Surrogate-model predictions:

ML-r2SCAN run on CaTaAl₄FeCuRh in P-3m1, no. 164 finished: current spin polarisation P = 17 %
ML-r2SCAN run on Mg₅Ga₄Cu₄ in I4/m, no. 87 finished: current spin polarisation P = 22 %
ML-r2SCAN run on Cu5MoRh2 in Amm2 finished: current spin polarisation P = 5 %
ML-r2SCAN run on Mo₃CrNi₂C₂ in P3m1, no. 156 finished: current spin polarisation P = -6 %
ML-r2SCAN run on Dy₂RuCd₂ in I4/mmm, no. 139 (remark: 4f moments left out) finished: current spin polarisation P = 7 %
ML-r2SCAN run on CaCo2Se2 in I4/mmm finished: current spin polarisation P = 24 %
ML-r2SCAN run on Ca₁₈Ni₁₈Rh₄N₂O₃ in Fm-3m, no. 225 finished: current spin polarisation P = 7 %
ML-r2SCAN run on EuAgSi₄ in Pbam, no. 55 finished: current spin polarisation P = -15 %
ML-r²SCAN+rVV10 run on LaFeSn₂Se₅ in Cmc2₁, no. 36 finished: current spin polarisation P = 14 %
ML-r2SCAN run on ZnNiPt₂ in P4/mmm, no. 123 finished: current spin polarisation P = 33 %
ML-r²SCAN+U run on Sr2CrRhO6 in I4/m finished: current spin polarisation P = 81 %
ML-r2SCAN run on ScCu₉Sn₂ in R-3m, no. 166 finished: current spin polarisation P = 1 %
ML-r2SCAN run on La₄Nd₆Al₂IrRh₃ in P2, no. 3 (remark: 4f moments left out) finished: current spin polarisation P = -1 %
ML-r2SCAN run on Ag4CuF5 in I4/m finished: current spin polarisation P = -77 %
ML-r2SCAN run on K3LiCr2F9 in P-3m1 finished: current spin polarisation P = 100 %
ML-r2SCAN run on Rh2Ru in Immm finished: current spin polarisation P = -9 %
ML-r2SCAN run on RuNi₁₂Pd₃ in P4/mmm, no. 123 finished: current spin polarisation P = 44 %
ML-r2SCAN run on Sr₈La₉In₄Os₂Pt₂₄ in Imm2, no. 44 finished: current spin polarisation P = 0 %
ML-r2SCAN run on Ca₃Eu₂Y₃Pt₃₀ in P4₂/mmc, no. 131 finished: current spin polarisation P = -9 %
ML-r2SCAN run on In2FeNi2PtRh2 in Pmmm finished: current spin polarisation P = 56 %
ML-r2SCAN run on Mn4CAs2 in Pbam finished: current spin polarisation P = 21 %
ML-r2SCAN run on Ni₆RhPt in P4/mmm, no. 123 finished: current spin polarisation P = 39 %
ML-r2SCAN run on C₂CoHf₃Te₈ in R-3m, no. 166 finished: current spin polarisation P = 18 %
ML-r2SCAN run on Fe₆CuIr₂ in P4mm, no. 99 finished: current spin polarisation P = 62 %
ML-r²SCAN+rVV10 run on KLi3Eu2Sc9Cl30 in I4/m finished: current spin polarisation P = 95 %
ML-r2SCAN run on ThUS₃ in Pnma, no. 62 finished: current spin polarisation P = 37 %
ML-r2SCAN run on Tb₂IrZn in P2₁/m, no. 11 (remark: 4f moments left out) finished: current spin polarisation P = 1 %
ML-r2SCAN run on Mn₂Cr₆Mo₁₁Au₉ in P3m1, no. 156 finished: current spin polarisation P = 0 %
ML-r2SCAN run on V₄AlO₂Sb in R-3, no. 148 finished: current spin polarisation P = 0 %
ML-r2SCAN run on MnPt5Zn2 in I4/mmm finished: current spin polarisation P = 22 %
ML-r2SCAN run on ScIr2Ni4 in I4/mmm finished: current spin polarisation P = 8 %
ML-r²SCAN+rVV10 run on CrTa₂SeS₅ in Cm, no. 8 finished: current spin polarisation P = -5 %